Machine-learning estimates, not calculations

According to ML-r2SCAN+rVV10, a V$_6$Si$_5$(011)/Au$_2$O$_3$(110) junction (remark: this method failed a lab check: work of separation) has a work of separation of 5.78 J/m². According to ML-r2SCAN+rVV10, Fe(110) on Li-ended LiAlO2(101) (γ-LiAlO2 structure) (remark: this method failed a lab check: a work of adhesion's change between two substrates) has a work of separation of 1 J/m². At the ML-r2SCAN+rVV10 level, a VFeSb(110)/CaNb$_2$O$_4$(100) junction shows a work of separation of 1.6 J/m². At the ML-r2SCAN+rVV10 level, Pm-3m BaMoO3(110) on Ima2 Sr2In2O5(100) (remark: this method failed a lab check: work of separation) shows a work of separation of 2.84 J/m². According to ML-r2SCAN+rVV10, a GaAs(111)A/CaMg$_2$Bi$_2$(0001) junction has a work of separation of 0.98 J/m². At the ML-r2SCAN+rVV10 level, a Pt(110)/SrZnF$_4$(101) junction (remark: this method failed a lab check: work of separation) shows a work of separation of 0.9 J/m². At the ML-r2SCAN+rVV10 level, a NdTe(100)/BP(110) junction (remark: this method failed a lab check: work of separation) shows a work of separation of 1.34 J/m². At the ML-r2SCAN+rVV10 level, a HfC(100)/IrF$_3$(10-11) junction (remark: this method failed a lab check: work of separation) shows a work of separation of 2.67 J/m².